* Sr solute in Ag at 600 K: ML-DFT-r2SCAN free energy of segregation to grain boundaries -0.90 eV
* K6Zr3I19 [Cmc2_1]: ML-r2SCAN+rVV10 shear modulus 5.0 GPa
* Pb3W gate electrode on amorphous HfO2, with 2 O/nm² at the interface: ML-DFT-r2SCAN (remark: a learned potential made the glass) unrelaxed work of separation 1.25 J/m²
* Nb6As9P3S2O48 [R3]: ML-DFT-r2SCAN hole mass 13.3 m_e
* LaCu2HO6 [P-3m1], at a temperature of 300 K: ML-DFT-r2SCAN isotopically pure lattice thermal conductivity 6.6 W/(m K)
* In solute in Al at 400 K: ML-DFT-r2SCAN free energy of segregation to grain boundaries -0.52 eV
* La2Zr2O7(110)/CuGaSe2(101) heterointerface: ML-r2SCAN+rVV10 with HSE06 band edges valence offset (film less substrate) -2.35 eV
* BaSc4Si5O17 [P2_1/m]: ML-DFT-r2SCAN bulk modulus 127 GPa
* K2Mn(OH)6 [R-3]: ML-r2SCAN+U bulk modulus 34.9 GPa
* Zr3RbO [Cmcm], (001) surface plane: ML-DFT-r2SCAN surface energy 0.34 J/m²
* LaZn8Si4 [I4/mmm]: ML-DFT-r2SCAN predicted band gap 0.00 eV
* GdY3Mg2Te8 [I-4m2], (100) surface plane: ML-r2SCAN+rVV10 ionization potential 5.43 eV